Calculated results with some random noise added

{"formula": "w-AlN", "case": "substitutional Hf on the Al site adjacent to substitutional B on the Al site", "xc": "approximate HSE06", "binding energy of the complex (energy cost of separating the pair) for B_Al^0 + Hf_Al^- ⇌ (B_Al–Hf_Al)^- [eV]": 0.87}
{"formula": "4H-SiC", "case": "C on the Si site adjacent to C on the Si site", "xc": "approximate HSE06", "(2+/+) double donor level above the valence band [eV]": -0.22}
{"formula": "Rh", "sg": "Fm-3m", "case": "Ag migration by the vacancy mechanism, fcc, on Rh's site, paired with a vacancy of Rh", "xc": "approximate r2SCAN", "three-dimensional migration energy [eV]": 1.89}
{"formula": "zinc-blende GaAs", "sg": "F-43m", "case": "B on Ga's site next to interstitial H", "xc": "approximate HSE06", "binding energy of the complex (energy cost of separating the pair) for B_Ga^0 + H_i^- ⇌ (B_Ga–H_i)^- [eV]": 1.04}
{"formula": "diamond cubic Si", "sg": "Fd-3m", "case": "single vacancy adjacent to Sn at a substitutional site", "xc": "approximate HSE06", "(-/2-) double acceptor level above the valence band [eV]": 1.33}
{"formula": "B3 AlAs", "case": "Al monovacancy adjacent to substitutional C on the As site", "xc": "approximate HSE06", "remark": "C_As–v_Al(0) can rearrange into a lower defect; C_As–v_Al can rearrange into a lower defect", "(0/-) acceptor level above the valence band [eV]": 0.61}
{"formula": "ordered Hf0.5Zr0.5O2", "sg": "Pc", "case": "substitutional Ga on the Hf site adjacent to substitutional Al on the Hf site, alloy with ordered site occupancy", "xc": "approximate HSE06", "remark": "the host may rearrange around Al_Hf–Ga_Hf(0)", "binding energy of the complex (energy cost of separating the pair) for Al_Hf^0 + Ga_Hf^0 ⇌ (Al_Hf–Ga_Hf)^0 [eV]": 1.93}
{"formula": "zincblende ZnSe", "sg": "F-43m", "case": "diffusion of the Sn_Zn-V_Zn complex, charge state 0", "xc": "approximate HSE06", "three-dimensional migration energy [eV]": 1.06}
{"formula": "alpha-quartz SiO2", "case": "substitutional P on the Si site adjacent to substitutional Ge on the Si site", "xc": "approximate HSE06", "binding energy of the complex (energy cost of separating the pair) for neutral defects [eV]": 0.68}
{"formula": "ZB InP", "case": "H in an interstitial position adjacent to substitutional Sn on the In site", "xc": "approximate HSE06", "(2+/0) transition level above the valence band [eV]": 0.78}
{"formula": "zincblende Si0.5Ge0.5", "case": "substitutional Sn on the Ge site adjacent to substitutional As on the Si site, alloy with ordered site occupancy", "xc": "approximate HSE06", "remark": "As_Si–Sn_Ge(+1) can rearrange into a lower defect; Sn_Ge(0) can rearrange into a lower defect", "binding energy of the complex (energy cost of separating the pair) for EF at the VBM [eV]": 0.45}
{"formula": "monoclinic Ga2O3", "case": "Ga monovacancy adjacent to substitutional Si on the Ga site", "xc": "approximate HSE06", "remark": "Si_Ga–v_Ga can rearrange into a lower defect; v_Ga can rearrange into a lower defect", "binding energy of the complex (energy cost of separating the pair) for neutral defects [eV]": 2.87}
{"formula": "rocksalt ZrN", "sg": "Fm-3m", "case": "interstitial C (C_i) diffusion", "xc": "approximate r2SCAN", "three-dimensional migration energy [eV]": 2.21}
{"formula": "monoclinic ZrO2", "case": "substitutional Mg on the Zr site", "xc": "approximate HSE06", "remark": "the host may rearrange around Mg_Zr(+1)", "(+/0) donor level above the valence band [eV]": 0.28}
{"formula": "C", "sg": "Fd-3m", "case": "Sn at a substitutional site adjacent to Si at a substitutional site", "xc": "approximate HSE06", "binding energy of the complex (energy cost of separating the pair) for Si_C^0 + Sn_C^0 + h⁺ ⇌ (Si_C–Sn_C)^+ [eV]": -2.28}
{"formula": "HfSiO4", "sg": "I41/amd", "case": "Si monovacancy adjacent to substitutional F on the O site", "xc": "approximate HSE06", "remark": "the host may rearrange around F_O–v_Si(0); F_O–v_Si can rearrange into a lower defect", "(0/3-) transition level above the valence band [eV]": 3.18}
{"formula": "Ge-I", "case": "Li in an interstitial position adjacent to Ga at a substitutional site", "xc": "approximate HSE06", "binding energy of the complex (energy cost of separating the pair) for EF at the CBM [eV]": 0.31}
{"formula": "α-quartz GeO2", "sg": "P3121", "case": "interstitial Cl (Cl_i) diffusion, charge state -1", "xc": "approximate r2SCAN", "[0 0 1] migration barrier [eV]": 0.06}
{"formula": "monoclinic HfO2", "sg": "P21/c", "case": "substitutional Y on the Hf site adjacent to substitutional Ca on the Hf site", "xc": "approximate HSE06", "remark": "the host may rearrange around Ca_Hf–Y_Hf(0); the host may rearrange around Ca_Hf(0)", "binding energy of the complex (energy cost of separating the pair) for neutral defects [eV]": 0.69}
{"formula": "cubic Y2O3", "sg": "Ia-3", "case": "H in an interstitial position adjacent to substitutional Ge on the Y site", "xc": "approximate HSE06", "binding energy of the complex (energy cost of separating the pair) for Ge_Y^+ + H_i^+ ⇌ (Ge_Y–H_i)^2+ [eV]": 0.6}
{"formula": "InGaZnO4", "sg": "P2/m", "case": "Zn on the Ga site adjacent to substitutional Sn on the In site, alloy with ordered site occupancy", "xc": "approximate HSE06", "binding energy of the complex (energy cost of separating the pair) for Sn_In^+ + Zn_Ga^0 ⇌ (Sn_In–Zn_Ga)^+ [eV]": 0.35}
{"formula": "h-BN", "sg": "P63/mmc", "case": "substitutional O on the N site adjacent to substitutional O on the N site", "xc": "approximate HSE06", "binding energy of the complex (energy cost of separating the pair) for O_N^+ + O_N^+ ⇌ (O_N–O_N)^2+ [eV]": -1.3}
{"formula": "fluorite CaF2", "case": "F monovacancy adjacent to a Ca monovacancy", "xc": "approximate HSE06", "(-/2-) double acceptor level above the valence band [eV]": 9.45}
{"formula": "rocksalt MgO", "case": "Mg monovacancy adjacent to substitutional Ti on the Mg site", "xc": "approximate HSE06", "binding energy of the complex (energy cost of separating the pair) for Ti_Mg^0 + V_Mg^2- ⇌ (Ti_Mg–V_Mg)^2- [eV]": -0.14}
{"formula": "rhombohedral LaAlO3", "case": "substitutional N on the O site adjacent to substitutional Ca on the La site", "xc": "approximate HSE06", "remark": "the host may rearrange around Ca_La–N_O(+1); the host may rearrange around N_O(+2)", "binding energy of the complex (energy cost of separating the pair) for Ca_La^- + N_O^2+ ⇌ (Ca_La–N_O)^+ [eV]": 0.48}
{"formula": "cubic ZnS", "case": "S monovacancy adjacent to substitutional Al on the Zn site", "xc": "approximate HSE06", "binding energy of the complex (energy cost of separating the pair) for EF at the VBM [eV]": -1.78}
{"formula": "2H-MoS2", "sg": "P63/mmc", "case": "N on S's site next to a vacancy of Mo", "xc": "approximate HSE06", "remark": "the host may rearrange around N_S–v_Mo(-3); N_S–v_Mo(-3) may not be converged; N_S–v_Mo can rearrange into a lower defect", "binding energy of the complex (energy cost of separating the pair) for N_S^- + V_Mo^2- ⇌ (N_S–V_Mo)^3- [eV]": -0.81}
{"formula": "α-Al2O3", "case": "substitutional Zn on the Al site adjacent to substitutional C on the Al site", "xc": "approximate HSE06", "binding energy of the complex (energy cost of separating the pair) for C_Al^2+ + Zn_Al^0 ⇌ (C_Al–Zn_Al)^2+ [eV]": 0.92}
{"formula": "wurtzite GaN", "sg": "P63mc", "case": "Fe on Ga's site next to Mg on Ga's site", "xc": "approximate HSE06", "(0/-) acceptor level above the valence band [eV]": 0.75}
{"formula": "bixbyite In2O3", "sg": "Ia-3", "case": "Zn on In's site next to a vacancy of In", "xc": "approximate HSE06", "remark": "the host may rearrange around Zn_In–v_In(+1); the host may rearrange around Zn_In–v_In(0)", "(+/0) donor level below the conduction band [eV]": 2.11}
{"formula": "rutile SnO2", "sg": "P42/mnm", "case": "interstitial Cr (Cr_i) diffusion, charge state +3, unpaired electrons: 3", "xc": "approximate HSE06", "remark": "By the program's test, r2SCAN's top is a crossing of two electronic states, and not a smooth saddle", "[0 0 1] migration barrier [eV]": 1.45}
{"formula": "cubic Sc2O3", "case": "Sc monovacancy adjacent to substitutional N on the O site", "xc": "approximate HSE06", "binding energy of the complex (energy cost of separating the pair) for N_O^4+ + V_Sc^0 ⇌ (N_O–V_Sc)^4+ [eV]": 4.96}